Estimated by a model fitted to DFT

{"compound": "diamond cubic Si", "space_group": "Fd-3m", "system": "one F atom in an interstitial position adjacent to Se on the Si sublattice", "method": "surrogate HSE06", "binding energy for E_F pinned at mid-gap [eV]": 1.16}
{"compound": "bixbyite Y2O3", "system": "Ca_Y-Ti_Y complex", "method": "ML-estimated HSE06", "charge-conserving binding energy for Ca_Y(-1) + Ti_Y(+1) → Ca_Y–Ti_Y(0) [eV]": 0.45}